# ML estimates for materials that may not exist

[ML-DFT-r2SCAN] GaRh5Mg4 in P-42m, no. 111: energy of formation = -0.53 eV per atom